Estimated by a model fitted to DFT

formula & symmetry & system & method & association energy for neutral pair from neutral constituents (positive if bound) [eV] \\
\hline
bixbyite In$_{2}$O$_{3}$ & Ia$\bar{3}$ & nitrogen incorporated on the oxygen sublattice adjacent to sulfur incorporated on the oxygen sublattice & ML-predicted DFT-HSE06 & 0.49 \\